Estimates, from a fitted model

# ML-estimated lattice thermal conductivity [W m⁻¹ K⁻¹]
SmSnAu = 4.16
Cu0.002Ag0.008Bi2Te2S = 0.88
InAuSn = 2.14
NiPdAs6 = 4.51
SbCuTeO [P4/nmm, No. 129] = 1.27
La3As4Sn12.12In0.88 = 0.99
Ba0.92Fe4Sb12.02P0.02 = 1.96
Cu0.01Bi1.98Sb0.02Te2Se = 0.87